K3RbAg4O4 in P-1 was studied in ML-r2SCAN, where its compression modulus equals 30 GPa.
Within ML-PBEsol, orthorhombic Ti₃Cu₂Al in Cmm2 is found to have a compression modulus of 136 GPa.
orthorhombic SrAl₂In₄S₁₀ in Cccm was studied in ML-r2SCAN, where its compression modulus equals 44 GPa.
tetragonal Ca₂SnGe₂ in P4/mbm was studied in ML-r2SCAN, where its compression modulus equals 51 GPa.
hexagonal MnNiGe in P6̄2m was studied in ML-r2SCAN, where its compression modulus equals 137 GPa.
Within ML-r²SCAN+rVV10, rhombohedral BaRh₂Sb in R3̄m is found to have a compression modulus of 79 GPa.
Within ML-r2SCAN, Li₈Ag₅ γ-brass is found to have a compression modulus of 36 GPa.
Within ML-r2SCAN, CaPbBr2F2 in C2/c is found to have a compression modulus of 34 GPa.
monoclinic PdMn₂F₈ in P2₁/c was studied in ML-r2SCAN, where its compression modulus equals 55 GPa.
Ca2Dy3Pt in R-3m was studied in ML-r2SCAN, where its compression modulus equals 38 GPa.
Within ML-r2SCAN, Fe2Co2Ni4Pt in Fmmm is found to have a compression modulus of 211 GPa.
cubic Ga₃Bi in Pm3̄m was studied in ML-r2SCAN, where its compression modulus equals 48 GPa.